- HoSbTe₃ in R-3m: ML-r2SCAN mh* 0.53 m_e